Machine-learning estimates, not calculations

crystal, functional, remark, work of separation [J/m²]
Ta2C(0001)/Pt(111) interface, estimated r2SCAN+rVV10, -, 6.3
hexagonal Co(10-10)/Au(100) interface, estimated r2SCAN+rVV10, -, 3.03
RuAl(110) on orthorhombic perovskite-structured NaTaO3(001), estimated r2SCAN+rVV10, this method failed a lab check: a work of adhesion's change between two substrates, 1.41
Pd3Te2(010)/KrF2(101) interface, estimated r2SCAN+rVV10, this method failed a lab check: work of separation, 1.84
ZrTe2(0001)/TiAl(001) interface, estimated r2SCAN+rVV10, -, 2.09
Fm-3m SnTe(100) on Fm-3m PbSe(100), estimated r2SCAN+rVV10, -, 0.68
hexagonal La(0001)/TaNi2(001) interface, estimated r2SCAN+rVV10, -, 3.57
Y(0001) on HfSi2(101) (C49 structure), estimated r2SCAN+rVV10, "this method has passed no lab check, and failed one on pairs that react", 2.93
KMgF3(110)/PbI2(0001) [4H polytype] interface, estimated r2SCAN+rVV10, -, 0.21
P63mc CdSe(11-20) on P-1 Mg2V2O7(001), estimated r2SCAN+rVV10, -, 0.35
AlN(11-20)/CuCl(110) interface, estimated r2SCAN+rVV10, -, 1.1
ScSi(010)/In(101) interface, estimated r2SCAN+rVV10, -, 1.53